At the ML-r2SCAN meta-GGA level, the (101) surface of Na4HfSe4 in P42/nmc shows an ionisation energy of 4.84 eV.

According to ML-HSE06 with spin-orbit coupling where it matters, over all directions, Zn3SeO4F4 in P2/m has an electron effective mass m* of 0.43 m₀.

At the ML-r2SCAN+rVV10 level, the interface between tantalum(110) and tin dioxide (100) (remark: this method failed a lab check) shows an interface separation energy of 4.48 J/m².

According to ML-r2SCAN+rVV10, a (114) slab of samarium copper antimonide (Sm4Cu5Sb7) in I-42m has a surface energy γ of 1.06 J/m².

At the ML-r2SCAN meta-GGA level, a neutral Ag vacancy in Li4Mg3Sc3Ag2F21 in Imma (Ag-rich) shows a formation energy of 0.84 eV.

At the ML-r2SCAN with HSE06's shift level, Hf0.55Si0.3Al0.15O1.306N0.412 glass (remark: a learned potential made the glass; this method failed a lab check) shows an estimated E_Tauc of 4.28 eV.

According to ML-r2SCAN+rVV10, Pm-3m CsBr(110) on R-3m NaHF2(11-20) (remark: this method failed a lab check) has a work of separation per unit area of 0.32 J/m².

At the ML model of the study of adsorption in HSE06 (starting from r2SCAN's structures) level, the (101) surface of Mn2Pd2Al in I4/mmm shows an E_ads of CO (HSE06) of -1.16 eV.

According to ML-r2SCAN+rVV10 with HSE06 band edges, a film of magnesium hydride (100) [P42/mnm] on SrGd2O4(001) [Pnma], coincidence cell 2 (remark: 4f levels left out) has a hole barrier from MgH2 into SrGd2O4 of 0.10 eV.

At the ML-r2SCAN+rVV10 level, C2H6Ag2N12 in C2/c shows an effective mass of holes of 3.23 m₀.

At the ML-r2SCAN+rVV10 with HSE06 band edges level, Rb vacancy in RbAg2VSe4 in Ama2 (remark: further charges may be stable) shows a (−1/0) charge transition level above the VBM of 0.15 eV.

At the ML-r2SCAN with HSE06's shift level, Ga11Si13Te76 glass (at.%) (remark: a learned potential made the glass; this method failed a lab check) shows an estimated E_Tauc of 0.80 eV.

At the ML-HSE06 hybrid DFT level, silver cadmium gold oxide (AgCd2AuO4) in C2/m shows an estimated bandgap energy of 1.38 eV.

According to ML-r2SCAN+rVV10, DyLi(Se2O4)(SO4)·H2O in C2/m (remark: 4f levels left out) has an estimated bandgap energy of 4.97 eV.

At the ML-r2SCAN+rVV10 level, the germanium selenide (001) [Pnma]/HfSiS(001) [P4/nmm] interface (remark: this method failed a lab check) shows a work of separation per unit area of 0.33 J/m².

At the ML-r2SCAN+rVV10 level, amorphous Ni90Si10 oxynitride with 51% N (remark: a learned potential made the glass) shows a volumetric mass density of 5.47 g/cm^3.